These calculated values have been blurred a little, so none is exact

A Ta atom occupying a Hf lattice site adjacent to a Si atom occupying a Hf lattice site in monoclinic HfO2 was studied in approximate HSE06, where its binding energy (positive if they attract) (Si_Hf(0) + Ta_Hf(+1) → Si_Hf–Ta_Hf(+1)) equals 0.32 eV.

A C atom occupying an O lattice site adjacent to an Al atom occupying a Si lattice site in alpha-quartz SiO2 was studied in approximate HSE06 (remark: Al_Si–C_O(0) has rearranged away from the named sites), where its binding energy (positive if they attract) (Al_Si(-1) + C_O(+1) → Al_Si–C_O(0)) equals 2.07 eV.